Mo4Gd4O11 in Pbam, orthorhombic / ML-r2SCAN+U / estimated smallest direct band-gap energy Eg,dir: 1.07 eV
HfNiSe4 in P2/m, monoclinic / ML-r2SCAN+rVV10 / magnetic moment per atom: 0.000 μ_B/atom
Sr2Ta6O15(SeO3)2 in C2/m / ML-HSE06 / linear birefringence: 0.118
Mg4In2Ga10SnSb6 in P-6m2 / ML-r2SCAN / elastic stiffness C44: 15.7 GPa
Au4Ir6Ni25V10 in P-1, triclinic / ML-r2SCAN / quasi-static Q_LSPR (−ε1/ε2) at 633 nm: 0.17
Pm2VSnO6 in C2221 / ML-r2SCAN / electron Fröhlich parameter αe: 1.51
Hg2MgLa4Sb2O6 in P4/nmm, tetragonal, at 300 kelvin / ML-r2SCAN / thermal diffusivity α (lattice only): 1.35 mm²/s
Ga2BeIr3 in P21/m, monoclinic / ML-r2SCAN (remark: probably metallic, and in good metals electrons carry most of the heat) / minimal lattice thermal conductivity (k_min): 1.06 W/(m K)